Estimates for ideal, clean interfaces

Q: What does estimated r²SCAN+rVV10 give for Ti$_{2}$AlN(0001) deposited on Pt$_{2}$Si$_{3}$(0001)?
A: The ideal work of separation (W$_{sep}$) is 4.3 J/m2.

Task: estimate the estimated r²SCAN+rVV10 result for strontium(0001) deposited on osmium(10$\bar{1}$0).
Answer: ideal work of separation (W$_{sep}$) 2.8 J/m2

Task: estimate the estimated r²SCAN+rVV10 result for zirconium(10$\bar{1}$0) deposited on indium monoselenide (0001) [P$\bar{6}$m2] (remark: this method failed a lab check: work of separation).
Answer: ideal work of separation (W$_{sep}$) 2.5 J/m2

Task: estimate the estimated r²SCAN+rVV10 result for TaRu(111) deposited on hexagonal carbon(0001).
Answer: ideal work of separation (W$_{sep}$) 1.3 J/m2

Task: estimate the estimated r²SCAN+rVV10 result for Cmc21 Zn2PN3(100) on Fdd2 PtF4(010).
Answer: ideal work of separation (W$_{sep}$) 1.3 J/m2

Task: estimate the estimated r²SCAN+rVV10 result for CaCd$_{2}$P$_{2}$(10$\bar{1}$1) deposited on monoclinic hafnium oxide (10$\bar{1}$).
Answer: ideal work of separation (W$_{sep}$) 1 J/m2

Q: What does estimated r²SCAN+rVV10 give for LaRu$_{2}$(111) deposited on Te$_{2}$SO$_{7}$(110) (remark: this method failed a lab check: work of separation)?
A: The ideal work of separation (W$_{sep}$) is 2.3 J/m2.

Q: What does estimated r²SCAN+rVV10 give for R-3c LaAlO3(11-20) on P2/c Lu2WO6(001)?
A: The ideal work of separation (W$_{sep}$) is 2.3 J/m2.

Q: What does estimated r²SCAN+rVV10 give for titanium diantimonide (110) deposited on ScPt$_{3}$(111)?
A: The ideal work of separation (W$_{sep}$) is 3.1 J/m2.

Task: estimate the estimated r²SCAN+rVV10 result for magnesium indium sulfide (100) deposited on thallium bromide (100).
Answer: ideal work of separation (W$_{sep}$) 0.4 J/m2

Task: estimate the estimated r²SCAN+rVV10 result for platinum manganese (101) deposited on titanium disilicide (001) [Fddd].
Answer: ideal work of separation (W$_{sep}$) 3.7 J/m2

Task: estimate the estimated r²SCAN+rVV10 result for silicon(110) deposited on magnesium bromide (0001).
Answer: ideal work of separation (W$_{sep}$) 0.2 J/m2

Q: What does estimated r²SCAN+rVV10 give for the B-terminated magnesium diboride (10$\bar{1}$4) (aluminium diboride structure)–silver(001) interface (remark: this method has passed no lab check, and failed one on pairs that react)?
A: The separation work is 1.8 J/m2.

Q: What does estimated r²SCAN+rVV10 give for TbZn(100) deposited on zirconium(0001)?
A: The ideal work of separation (W$_{sep}$) is 3.1 J/m2.

Q: What does estimated r²SCAN+rVV10 give for aluminum(111) deposited on silver indium oxide (01$\bar{1}$2) (remark: this method failed a lab check: work of separation)?
A: The ideal work of separation (W$_{sep}$) is 1.7 J/m2.

Task: estimate the estimated r²SCAN+rVV10 result for TiGa$_{3}$(001) deposited on Mn$_{2}$Au(001).
Answer: ideal work of separation (W$_{sep}$) 2.9 J/m2

Task: estimate the estimated r²SCAN+rVV10 result for ruthenium(10$\bar{1}$1) deposited on BaMg$_{2}$P$_{2}$(0001) (remark: this method failed a lab check: work of separation).
Answer: ideal work of separation (W$_{sep}$) 2.4 J/m2

Task: estimate the estimated r²SCAN+rVV10 result for V$_{3}$Sb(100) deposited on Mo$_{3}$Ge(111).
Answer: ideal work of separation (W$_{sep}$) 4.7 J/m2

Q: What does estimated r²SCAN+rVV10 give for cadmium tin arsenide (101) deposited on silver gallium telluride (101)?
A: The ideal work of separation (W$_{sep}$) is 0.7 J/m2.

Q: What does estimated r²SCAN+rVV10 give for aluminum(100) deposited on LaRh(001)?
A: The ideal work of separation (W$_{sep}$) is 2.7 J/m2.

Q: What does estimated r²SCAN+rVV10 give for P4/mbm Nb3Si2(100) on P4/nmm HfSiS(001)?
A: The ideal work of separation (W$_{sep}$) is 2 J/m2.

Task: estimate the estimated r²SCAN+rVV10 result for titanium trialuminide (101) deposited on PdCoO$_{2}$(0001).
Answer: ideal work of separation (W$_{sep}$) 5.3 J/m2

Task: estimate the estimated r²SCAN+rVV10 result for P63/mmc Hf(0001) on P63/mmc MoS2(0001) (remark: this method failed a lab check: work of separation).
Answer: ideal work of separation (W$_{sep}$) 2.9 J/m2

Q: What does estimated r²SCAN+rVV10 give for TiGa$_{3}$(001) deposited on CdZnTe$_{2}$(100) [zincblende (110)] (remark: this method failed a lab check: work of separation)?
A: The ideal work of separation (W$_{sep}$) is 1.1 J/m2.